formula & symmetry & method & remark & result \\
\hline
amorphous B45N55 at 2.735 g/cm³ & - & ML-r2SCAN+rVV10 & a learned potential made the glass & Young's modulus 321 GPa \\
amorphous Ge18Si14Te68 & - & ML-r2SCAN+D3 & a learned potential made the glass & formation energy 0.05 eV/atom \\
Cd0.875Mg0.125S0.8125Se0.1875/MgTe on InP(001) & - & ML-HSE06+SOC & this method failed a lab check & electron barrier from the first layer into the second 1.32 eV \\
TiFe6Si6 & P6/mmm & ML-r2SCAN meta-GGA & - & bulk modulus 176 GPa \\